Estimated by a model fitted to DFT

Compound  Space group  Case  Theory  Result
rhombohedral LaAlO3  -  single P atom replacing La with the Zr_La substitutional defect as its nearest neighbour  surrogate HSE06  charge-conserving binding energy for P_La(-2) + Zr_La(0) → P_La–Zr_La(-2) 0.83 eV
wurtzite GaN  P63mc  As substituting for N paired with Hf at a Ga site  ML-predicted HSE06  complex binding energy for total charge +1 -0.17 eV
Ge-I  -  C in place of one Ge atom next to Zn in place of one Ge atom  surrogate HSE06  binding energy (positive if they attract) (C_Ge(0) + Zn_Ge(-2) → C_Ge–Zn_Ge(-2)) 0.4 eV
zinc-blende BN  -  Se_N-K_i complex  ML-estimated HSE06  complex binding energy for total charge 0 1.28 eV
4H-SiC  -  As occupying one Si site and O substituting for Si on neighbouring sites  ML-HSE06  complex binding energy for total charge -1 1.55 eV
monoclinic HfO2  -  F on O's site next to interstitial Li  estimated HSE06  reaction energy gain for F_O(+1) + Li_i(+1) → F_O–Li_i(+2) -0.19 eV
cuprite Cu2O  -  aluminum substituting for copper paired with a vacant oxygen site  ML-estimated HSE06  binding energy (positive if they attract) (Al_Cu(0) + v_O(0) → Al_Cu–v_O(0)) -0.02 eV
CuAu-I ordered InGaAs2  P-4m2  N at a site normally held by As as a nearest neighbour of substitutional Sn on the In site, an ordered alloy  estimated HSE06  binding energy (positive if they attract) (N_As(0) + Sn_In(+1) → N_As–Sn_In(+1)) -0.16 eV
rutile SnO2  -  Cd occupying one Sn site directly beside Ge on the Sn sublattice  estimated HSE06  association energy for Cd_Sn(-2) + Ge_Sn(0) → Cd_Sn–Ge_Sn(-2) 0.16 eV
alpha-Al2O3  R-3c  complex of nickel at an aluminum site and yttrium at an aluminum site  estimated HSE06  association energy for Ni_Al(-2) + Y_Al(0) → Ni_Al–Y_Al(-2) 0.33 eV
alpha-SnO  -  Ge_Sn substitutional defect as a nearest neighbour of Mo substituting for Sn  surrogate HSE06  neutral complex dissociation energy -0.06 eV
alpha-quartz SiO2  -  C_O-Li_i complex  ML-estimated HSE06  complex binding energy, C_O(-1) + Li_i(+1) → C_O–Li_i(0) 1.79 eV
HfSiO4  I41/amd  complex of Re at a Hf site and W in place of one Si atom  ML-estimated HSE06  fixed-charge binding energy (q = +4) -1.31 eV
β-Si3N4  -  Be_Si-O_N pair  surrogate HSE06  binding energy for Be_Si(-1) + O_N(+1) → Be_Si–O_N(0) 1.65 eV
rutile TiO2  -  Ca at a site normally held by Ti immediately neighbouring an extra F atom between lattice sites  estimated HSE06  charge-conserving binding energy for Ca_Ti(-2) + F_i(-1) → Ca_Ti–F_i(-3) 0.25 eV
bixbyite In2O3  -  S in place of one O atom paired with interstitial C  ML-estimated HSE06  defect-pair binding energy for S_O(0) + C_i(+4) → S_O–C_i(+4) 0.22 eV